- Sc2CoCrO6 [R3]: ML-r2SCAN+U shifted to the HSE06 gap Abbe coefficient 19.1
- Na4WO2N2 [P-1]: ML-r2SCAN shifted to the HSE06 gap Abbe coefficient 20.5
- Li4NaCl5 [P3m1]: ML-r2SCAN+rVV10 shifted to the HSE06 gap Abbe coefficient 53.6
- C9H9SO4 [Cm]: ML-r2SCAN+rVV10 shifted to the HSE06 gap Abbe coefficient 19.3
- Si9H14Li4O4 [P21]: ML-r2SCAN+rVV10 shifted to the HSE06 gap Abbe coefficient 15.8
- GaScO3 [R-3c]: ML-r2SCAN shifted to the HSE06 gap Abbe coefficient 42.9
- K2LiSiF6 [Fm-3m]: ML-r2SCAN+U shifted to the HSE06 gap Abbe coefficient 77
- CsMoHV2O9 [P21/c]: ML-r2SCAN shifted to the HSE06 gap Abbe coefficient 19.9
- Na2Cu(SO4)2·2H2O [P21/c]: ML-r2SCAN shifted to the HSE06 gap Abbe coefficient 60.5
- LiNdCl4 [I41/a]: ML-r2SCAN shifted to the HSE06 gap Abbe coefficient 41.0
- Mn3CoCr2(BiO4)6 [P1]: ML-r2SCAN+U shifted to the HSE06 gap Abbe coefficient 10.5
- SrLiF3 [Pna21]: ML-r2SCAN+rVV10 shifted to the HSE06 gap Abbe coefficient 107
- YNbO4 [P21/c]: ML-r2SCAN shifted to the HSE06 gap Abbe coefficient 25.9
- BiMg2O2(PO4) [Pnma]: ML-r2SCAN shifted to the HSE06 gap with spin–orbit coupling Abbe coefficient 32.0
- Tl3Rb3CdCl8 [R-3m]: ML-r2SCAN+rVV10 shifted to the HSE06 gap Abbe coefficient 28.7
- RuZr4O4I2 [C2/c]: ML-r2SCAN+rVV10 shifted to the HSE06 gap Abbe coefficient 7.9
- CsReF8 [P4/nmm]: ML-r2SCAN shifted to the HSE06 gap Abbe coefficient 29.3
- Cs4RbBr5 [Immm]: ML-r2SCAN+rVV10 shifted to the HSE06 gap Abbe coefficient 38.8
- Al4Zn2SnPoO12 [P-1]: ML-r2SCAN shifted to the HSE06 gap Abbe coefficient 30.8
- Tl2BaNb2O7 [C2/m]: ML-r2SCAN shifted to the HSE06 gap Abbe coefficient 19.5
- CsGdSe4 [P4/nbm]: ML-r2SCAN+rVV10 shifted to the HSE06 gap Abbe coefficient 8.8
- Hg3ThCl7 [Cm]: ML-r2SCAN+rVV10 shifted to the HSE06 gap Abbe coefficient 15.5
- Cs2UCl6 [P-3m1]: ML-r2SCAN+U shifted to the HSE06 gap Abbe coefficient 37.8
- KSc3O4I2 [Amm2]: ML-r2SCAN shifted to the HSE06 gap Abbe coefficient 22.6